Estimated by a model fitted to DFT

At the surrogate HSE06 level, an As atom occupying a Hf site paired with substitutional N on the O sublattice in monoclinic HfO2 (remark: shallow levels aren't counted) shows a 0/-2 thermodynamic level (from VBM) of 3.83 eV.